Within ML-r²SCAN+rVV10 and r²SCAN, ordered Si₀.₂Sn₀.₃Ge₀.₅S₂ [I4mm] is found to have a stabilisation energy of the electron polaron of 33 meV.

Within ML-r²SCAN+U, the zinc chromium molybdenum oxide Zn₂CrMoO₈ [I2₁2₁2₁] is found to have a crystal density of 4.18 g/cc.

Within ML-r²SCAN+rVV10, AuSbS₄ [P2/m] is found to have a predicted Eg^SOC of 0.47 eV.

K₅H₂₉I₂O₂₄ [P1̄] was studied in ML-r²SCAN+rVV10 shifted to the HSE06 gap, where its predicted onset energy in excess of the band gap Eg equals 0.485 eV.

Within ML-r2SCAN, the Sm-Zn-Sn compound SmZn₆Sn₆ [Cmcm] is found to have a total DOS at the Fermi energy of 0.290 per eV per atom.

FeZrNbO6 [P42nm] was studied in ML-r²SCAN+U, where its energy separation to the next valence band of the same spin equals 0.122 eV.

Within ML-r²SCAN with spin–orbit coupling, Na₂SrGeBr₆ [R3] is found to have a CB spin splitting of 17.5 meV.

the Hf-Ag-In compound Hf₂Ag₃In₂ [Cmmm] was studied in ML-r2SCAN, where its 550 nm reflectance equals 58.9 %.

Within ML-r²SCAN+rVV10 and r²SCAN, Na2NpTe3 [C2/m] is found to have a maximum polar-mode LO frequency ωLO of 184 1/cm.

the magnesium manganese molybdenum oxide MgMn₂MoO₆ [Ibca] was studied in ML-r²SCAN+U, where its energetic preference for ferromagnetism over the lowest-lying alternative ordering equals -11 meV per magnetic atom.

Within ML-r²SCAN+rVV10, the Mn-Pd-Cr compound MnPdCr₄ [C2/m] is found to have a d(log moment)/d(log volume) of 0.94.

Within ML-r2SCAN, the (011̄1) face of calcium mercury phosphide CaHg₂P₂ [P3̄m1] (from the bulk band edges) is found to have an EA of 3.68 eV.

the titanium sulfide Ti₇S₁₂ [P1̄] was studied in ML-r2SCAN, where its mean imaginary part of the interband dielectric function from 800 to 2500 nm equals 11.1.

Within ML-r2SCAN, Lu₄ZnC₂N [R3̄m] is found to have a predicted Eg^SOC of 0.00 eV.

Within ML-r2SCAN, the Zr-Ir-Ti compound ZrIrTi₄ [P6₃mc] is found to have an absolute value of the spin polarization at EF of 1.6 %.

the zirconium rhodium arsenide Zr₅Rh₃As [P6₃/mcm] was studied in ML-r2SCAN, where its E_coh equals 6.14 eV atom⁻¹.

Within ML-DD-r²SCANH with spin-orbit coupling, Na₂CdSiTe₃Se [Cm] is found to have an energy by which the lowest direct gap exceeds the band gap with the DD-r2SCANH functional of 0.057 eV.

the Zr-Nb-Fe compound ZrNb₃Fe₁₀ [P3m1] was studied in ML-r²SCAN+rVV10, where its saturation magnetisation μ_0M_s equals 1.296 T.

Within ML-r²SCAN shifted to the HSE06 gap, ordered K₁.₅Na₀.₅Zn₂Fe₃F₁₄ [P2/m] is found to have a refractive-index anisotropy at 589 nm of 0.037.

Within ML-r2SCAN, Ca2Y12Si2HgGeO6 [P-43m] is found to have a universal elastic anisotropy index of 0.106.

Within ML-r2SCAN, LiScGeF6 [P312] is found to have a volume of 13.1 Å³/atom.

Within ML-r²SCAN+U, CdSbF₄ [C2/m] is found to have a mh* along c of 1.12 m_e.

the lead yttrium vanadium oxide PbY₂V₂O₉ [I4/mmm] was studied in ML-r²SCAN shifted to the HSE06 gap, where its refractive-index anisotropy at 589 nm equals 0.095.

Within ML-r2SCAN, LaMg₃In₃AgSn [F4̄3m] is found to have a bulk modulus B of 51 GPa.